These calculated values have been blurred a little, so none is exact.

The entry for Ca(OH)2 on Bi2Te3 (remark: this method failed a lab check: barrier for holes) records the approximate r2SCAN+rVV10 with HSE06 band edges hole barrier from the lower sheet into the upper as about 0.6 eV.
In approximate r2SCAN+rVV10 with HSE06 band edges, the hole barrier from the lower sheet into the upper associated with the HfS₂/GeBi₂Te₄ vdW heterojunction (remark: this method failed a lab check: barrier for holes) is 1.41 eV.
For a system consisting of the MgAl₂S₄/Bi₂Te₂S vdW heterojunction (remark: this method failed a lab check: barrier for holes), the approximate r2SCAN+rVV10 with HSE06 band edges hole barrier from the lower sheet into the upper is 0.70 eV.
For the hole barrier from the lower sheet into the upper of GaSe on GeI2 (remark: this method failed a lab check: barrier for holes), approximate r2SCAN+rVV10 with HSE06 band edges yields -0.11 eV.
For a system consisting of the HgI₂/SnS vdW heterojunction (remark: this method failed a lab check: barrier for holes), the approximate r2SCAN+rVV10 with HSE06 band edges hole barrier from the lower sheet into the upper is about 1.3 eV.
For the Bi₂Te₃/Sb₂Te₃ vdW heterojunction (remark: this method failed a lab check: barrier for holes), we find the approximate r2SCAN+rVV10 with HSE06 band edges hole barrier from the lower sheet into the upper to be 0.53 eV.
In the case of the PdSe₂/In2Se3-oct vdW heterojunction (remark: this method failed a lab check: barrier for holes), the hole barrier from the lower sheet into the upper from approximate r2SCAN+rVV10 with HSE06 band edges is -0.36 eV.
System: the MgAl₂S₄/ZrSe₃ vdW heterojunction (remark: this method failed a lab check: barrier for holes); functional: approximate r2SCAN+rVV10 with HSE06 band edges; hole barrier from the lower sheet into the upper: -0.09 eV.
The approximate r2SCAN+rVV10 with HSE06 band edges data give the hole barrier from the lower sheet into the upper for the GaS/antimonene vdW heterojunction (remark: this method failed a lab check: barrier for holes) as about 1.86 eV.
Evaluating the hole barrier from the lower sheet into the upper for the PtSTe/SnS vdW heterojunction (remark: this method failed a lab check: barrier for holes) with approximate r2SCAN+rVV10 with HSE06 band edges gives about -0.3 eV.
For the hole barrier from the lower sheet into the upper of Bi2Te2Se on In2Se3-oct (remark: this method failed a lab check: barrier for holes), approximate r2SCAN+rVV10 with HSE06 band edges yields about -1.70 eV.
Based on approximate r2SCAN+rVV10 with HSE06 band edges, the hole barrier from the lower sheet into the upper for the LaOCl/SnS₂ vdW heterojunction (remark: this method failed a lab check: barrier for holes) is estimated at about 0.67 eV.
What does approximate r2SCAN+rVV10 with HSE06 band edges give for the hole barrier from the lower sheet into the upper of the SrFI/InSe vdW heterojunction (remark: this method failed a lab check: barrier for holes)? about 0.58 eV.
For reference, the approximate r2SCAN+rVV10 with HSE06 band edges hole barrier from the lower sheet into the upper for the MoSTe/MoSe₂ vdW heterojunction (remark: this method failed a lab check: barrier for holes) is -0.77 eV.
System: GeS on PtSe2 (remark: this method failed a lab check: barrier for holes); functional: approximate r2SCAN+rVV10 with HSE06 band edges; hole barrier from the lower sheet into the upper: about -0.1 eV.
The approximate r2SCAN+rVV10 with HSE06 band edges functional places the hole barrier from the lower sheet into the upper for the ZrNCl/phosphorene vdW heterojunction (remark: this method failed a lab check: barrier for holes) at 2.1 eV.
